Surrogate-model predictions

Formula	Method	Remark	Ideal work of separation (W$_{sep}$) [J/m^2]
Pmmn CuTe(001) on P63mc ZnO(10-10)	surrogate r2SCAN+rVV10	this method failed a lab check: work of separation	0.4
AlPO$_4$ (10$\bar{1}$0) (P3$_1$21) covered by Fe$_2$O$_3$ (01$\bar{1}$2) (R$\bar{3}$c)	surrogate r2SCAN+rVV10	-	1